Estimates, from a fitted model

Columns: ML-estimated formation enthalpy per atom [eV/atom]; ML-estimated Debye temperature θ_D [K]; ML-estimated volume per atom [Å³]; ML-estimated Young's modulus [GPa]; ML-estimated modulus of compression [gigapascals]
Cl7PbSb is -0.94 140 29 17.9 14.2
Sr2HgN2 (strontium mercury nitride) is -0.56 270 21 85 62
Ce2Br6O19 is -0.67 240 15.4 41.8 30.0
O3Se2 is -0.78 220 16.0 35.5 26.2
intermetallic Hf2Ce7 (No. 12) is -0.08 140 31 43.7 28.7
CsReS4 (cesium rhenium sulfide) is -0.72 140 29 16.9 13.3
Bi2NaO6P is -1.91 300 14.0 82 66
CsF5K2O2Tc is -2.48 200 18.0 25.5 21.7
Zr2Sb3 is -0.79 290 24 128 92
FeI3 is -0.30 120 36 20.1 12.8
ZrCo6P3As2 is -0.64 440 12.5 241 185
As5Ga3Rb6 is -0.56 170 33 26.1 21.4
As2Cl9Tl3 is -0.90 150 28 21.1 16.6
AgF8H2RbSe is -1.82 180 14.4 18.3 18.0
Br2H4O2Sr is -1.55 240 15.2 32.6 25.7
intermetallic La3Tl2 is -0.48 150 32 51 45.7